README: all listed values are machine-learned estimates of what the stated method would give and should not be cited as calculations or measurements. Some random noise has been added.

At the ML-predicted HSE06 level, the pairing energy (isolated neutral defects minus neutral pair, positive if bound) for a pair of adjacent defects in fluorite CeO2 comprising interstitial Cu and Re substituting for Ce is 1.2 eV.
Property: interstitial detachment energy (cost of moving the added interstitial far from the cluster, all species neutral); system: silicon containing an extra vanadium atom between lattice sites attached to a vacant site bordered by three Ga in substitutional positions; ML-predicted HSE06 value: 2.0 eV.
As for a film of Al3Sc(111) on TaSi2(0001) (C40 structure) with C at a coverage of 0.17 ML at the interface (remark: not checked against measurements), the film-substrate work of separation (including relaxation, with the impurity remaining on the surface where it is more stable) with ML-predicted r2SCAN comes out at 2.6 J/m².
Estimated pair dissociation energy (energy needed to split the neutral pair into isolated neutral defects) for an interstitial Nb atom adjacent to Si occupying one Zn site in ZnTe (F-43m) (ML-predicted HSE06): 1.05 eV.
Next is Ta at an interstitial site in the first coordination shell of a single Pt atom replacing Si in 4H-SiC (remark: all defects neutral), where ML-predicted HSE06 puts the pairwise binding energy at about 4.9 eV.
Method: ML-predicted r2SCAN; property: work of separation; structure: the Cu(111)/ilmenite-type ZnTiO3(0001) boundary decorated with C at 1/2 monolayer coverage (remark: not checked against measurements); value: 0.2 J/m2.
ML-predicted HSE06 | a pair of adjacent defects in SiGe, ordered as zinc blende (the real alloy is random) comprising a single Fe atom replacing Ge and a single Au atom replacing Ge | neutral-pair binding energy | 0.5 eV
The ML-predicted HSE06 value of the pair binding energy for germanium with Se occupying one Ge site sitting right next to the La_Ge substitutional defect (remark: all defects neutral) is about 2.65 eV.
In ML-predicted HSE06, the total binding energy associated with a vacant site bordered by one N and two Ga in substitutional positions in germanium (remark: all defects neutral) is 2.8 eV.
What does ML-predicted HSE06 give for the pairing energy (isolated neutral defects minus neutral pair, positive if bound) of the first-neighbour pair formed by Y at a site normally held by Si and an interstitial Nb atom in Si? about 2.38 eV.
ML-predicted HSE06 predicts the neutral-pair binding energy (positive when the pair is more stable than its separate neutral parts) for rutile SnO2 containing Sb occupying one O site and the Li_i defect as nearest neighbours to be 0.7 eV.
ML-predicted r2SCAN predicts the dopant segregation energy (positive if the dopant prefers the semiconductor interior to every interface site) for substitutional Sn at the interface of Al (fcc) on SiGe(110) (remark: an idealized interface) to be -0.2 eV.
ML-predicted r2SCAN puts the impurity-modified work of separation for the interface between Ru(0001) and MoO2(100) (tugarinovite structure) containing Mn at a dose of 3.7e14 cm^-2 (remark: not checked against measurements) at 2.1 J/m².
The entry for Bi occupying one Mo site directly beside substitutional Si on the Mo site in monolayer MoTe2 (remark: all defects neutral) records the ML-predicted HSE06 pairwise binding energy as 0.8 eV.
For the segregation energy (dopant energy at the best interface site minus that inside the semiconductor) of Sn on the Ge sublattice at the interface between Hf5Si3 (Mn5Si3 type) and Ge(111) (remark: an idealized interface), ML-predicted r2SCAN yields about -0.5 eV.
In the case of the nearest-neighbour configuration of a single Ta interstitial and the Cl_i defect in Ge, the pair binding energy (energy of the isolated neutral defects minus that of the neutral pair) from ML-predicted HSE06 is about 0.3 eV.
The ML-predicted HSE06 prediction for the neutral binding energy (referenced to the two isolated neutral defects, positive if pairing is favoured) of Se at a site normally held by P as a nearest neighbour of an empty In lattice site in InP (F-43m) is 1.8 eV.
